Machine-learning estimates, not calculations

{"formula": "monoclinic HfO2", "case": "F_O-Nb_Hf complex", "xc": "estimated HSE06", "binding energy of the complex formed via F_O(+1) + Nb_Hf(+1) → F_O–Nb_Hf(+2) [eV]": -0.31}
{"formula": "monoclinic ZrO2", "case": "P_Zr-Cr_i pair", "xc": "ML-HSE06", "remark": "shallow levels aren't counted", "thermodynamic charge transition level (+4/+3) from the valence band [eV]": 1.66}